Estimates for ideal, clean interfaces

surrogate r2SCAN+rVV10 run on P63/mmc Lu(10-10) on Pm-3m LaMg(110) finished: work of separation W_sep = 1.92 J/m2
surrogate r2SCAN+rVV10 run on Ti-terminated Ti3AlC2(0001) with a Ce(001) overlayer (remark: this method has passed no lab check, and failed one on pairs that react) finished: work of separation W_sep = 2.82 J/m2
surrogate r2SCAN+rVV10 run on AgCuS(010) [Cmcm]/LaSF(001) [P4/nmm] stack finished: work of separation W_sep = 0.67 J/m2
surrogate r2SCAN+rVV10 run on PdGa(100) [P213]/BaCl2(100) [Pnma] stack (remark: this method failed a lab check: work of separation) finished: work of separation W_sep = 0.53 J/m2